Machine-learning estimates, not calculations

ML-HSE06 hybrid DFT run on h-boron nitride, hydrogen–titanium complex (H_i–Ti_B) (remark: shallow levels aren't counted) finished: transition level above valence band (0/-1) = 4.66 eV
estimated HSE06 hybrid DFT run on monoclinic hafnia [P21/c], chromium–iron complex (Cr_i–Fe_Hf) (remark: shallow levels aren't counted) finished: transition level above valence band (+3/+2) = 0.95 eV
surrogate HSE06 hybrid DFT run on monoclinic ZrO2 [P21/c], Be on Zr's site next to Ta on Zr's site (remark: shallow levels aren't counted) finished: transition level above valence band (+1/-1) = 1.23 eV
ML-estimated HSE06 hybrid DFT run on 2H-molybdenum disulphide [P63/mmc], vacancy–niobium complex (v_S–Nb_Mo) (remark: shallow levels aren't counted) finished: transition level above valence band (-1/-2) = 1.34 eV